# ML estimates for possibly hypothetical materials (not simulated directly)

Crystal & Space group & Theory & Birefringence (λ = 589 nm) \\
\hline
SrCaBN$_2$H & Pnma & ML-r2SCAN shifted to the HSE06 gap & 0.142 \\
Na$_3$Ag$_3$CoCl$_8$ & P2/c & ML-r2SCAN+U+rVV10 shifted to the HSE06 gap & 0.0159 \\